crystal, space group, method, result
MgBe2P2O8, "C2/c, no. 15", ML-DFT-r2SCAN, optical dielectric constant 2.53
MoGdN3, "Pna2_1, no. 33", ML-DFT-r2SCAN, r2SCAN high-frequency relative permittivity 11.5
Sr3Nb2Cr2Ge3O20, P21, ML-DFT-r2SCAN, r2SCAN high-frequency relative permittivity 4.07
AuAsF6, Ia-3, ML-DFT-r2SCAN, optical dielectric constant 2.54
Rb2C2, "Pnma, no. 62", ML-DFT-r2SCAN, optical dielectric constant 2.73
V8BaO21, "P-1, no. 2", ML-DFT-HSE06, optical dielectric constant 4.94
Zn3O2Se, "P3, no. 143", ML-PBEsol+U, optical dielectric constant 6.01
HgFr2GeTe4, "P-1, no. 2", ML-DFT-r2SCAN, optical dielectric constant 6.14